- amorphous Al₂₀.₂Si₈.₄Zr₈.₁O₆₃.₃: ML-r2SCAN (remark: a learned potential made the glass) formation energy -3.15 eV/atom
- amorphous gallium-silicon-antimony-selenium (9 at.% Ga, 8 at.% Si, 4 at.% Sb and 79 at.% Se): ML-r2SCAN+D3 (remark: a learned potential made the glass) formation energy -0.19 eV/atom
- amorphous Si51Sc38Mg6Ti5 oxynitride with 16% N: ML-r2SCAN (remark: a learned potential made the glass) formation energy -2.89 eV/atom
- amorphous Al₂₂.₃Si₁₀.₆Y₄.₉O₆₂.₁: ML-r2SCAN (remark: a learned potential made the glass) formation energy -3.16 eV/atom
- amorphous Pb₂₂.₉Si₁₀.₆La₈.₉O₅₇.₅: ML-r2SCAN (remark: a learned potential made the glass) formation energy -2.22 eV/atom
- amorphous Al₂₃.₂Si₉.₂Y₇.₆O₅₁N₉: ML-r2SCAN (remark: a learned potential made the glass) formation energy -2.90 eV/atom
- amorphous Ge47Br19Te27S7: ML-r2SCAN+D3 (remark: a learned potential made the glass) formation energy -0.06 eV/atom
- amorphous gallium-sulfur (35 at.% Ga and 65 at.% S): ML-r2SCAN+D3 (remark: a learned potential made the glass) formation energy -0.61 eV/atom
- amorphous germanium-silicon-sulfur (4 at.% Ge, 8 at.% Si and 88 at.% S): ML-r2SCAN+D3 (remark: a learned potential made the glass) formation energy -0.15 eV/atom
- amorphous Mg₂₅.₅Si₂₀O₃₂.₇N₂₁.₈: ML-r2SCAN (remark: a learned potential made the glass) formation energy -2.15 eV/atom
- amorphous Sr₂₈.₄Si₁₅.₃O₅₁.₃N₅.₁: ML-r2SCAN (remark: a learned potential made the glass) formation energy -2.97 eV/atom
- amorphous Al₂₃.₃Si₁₂.₄Y₁.₉O₆₂.₅: ML-r2SCAN (remark: a learned potential made the glass) formation energy -3.08 eV/atom
- amorphous germanium-silicon-antimony-selenium (17 at.% Ge, 15 at.% Si, 29 at.% Sb and 39 at.% Se): ML-r2SCAN+D3 (remark: a learned potential made the glass) formation energy -0.10 eV/atom
- amorphous germanium-antimony-sulfur (22 at.% Ge, 24 at.% Sb and 54 at.% S): ML-r2SCAN+D3 (remark: a learned potential made the glass) formation energy -0.18 eV/atom
- amorphous germanium-silicon-antimony-selenium-sulfur (30 at.% Ge, 12 at.% Si, 10 at.% Sb, 29 at.% Se and 19 at.% S): ML-r2SCAN+D3 (remark: a learned potential made the glass) formation energy -0.20 eV/atom
- amorphous Sb69Ta31 oxynitride with 18% N: ML-r2SCAN (remark: a learned potential made the glass) formation energy -1.84 eV/atom
- amorphous germanium-selenium-sulfur (34 at.% Ge, 27 at.% Se and 39 at.% S): ML-r2SCAN+D3 (remark: a learned potential made the glass) formation energy -0.23 eV/atom
- amorphous germanium-silicon-tellurium-selenium (17 at.% Ge, 10 at.% Si, 57 at.% Te and 16 at.% Se): ML-r2SCAN+D3 (remark: a learned potential made the glass) formation energy -0.02 eV/atom
- amorphous germanium-silicon-antimony-selenium (25 at.% Ge, 10 at.% Si, 22 at.% Sb and 43 at.% Se): ML-r2SCAN+D3 (remark: a learned potential made the glass) formation energy -0.11 eV/atom
- amorphous Si65Sc35 oxide: ML-r2SCAN (remark: a learned potential made the glass) formation energy -3.14 eV/atom
- amorphous germanium-antimony-tellurium-selenium (33 at.% Ge, 17 at.% Sb, 38 at.% Te and 12 at.% Se): ML-r2SCAN+D3 (remark: a learned potential made the glass) formation energy 0.02 eV/atom
- amorphous Si₂₇.₁Sr₁₂.₈O₄₆.₃N₁₃.₈: ML-r2SCAN (remark: a learned potential made the glass) formation energy -2.60 eV/atom
- amorphous Ge31Si13Te26Se30: ML-r2SCAN+D3 (remark: a learned potential made the glass) formation energy -0.08 eV/atom
- amorphous germanium-silicon-antimony-selenium (31 at.% Ge, 7 at.% Si, 10 at.% Sb and 52 at.% Se): ML-r2SCAN+D3 (remark: a learned potential made the glass) formation energy -0.16 eV/atom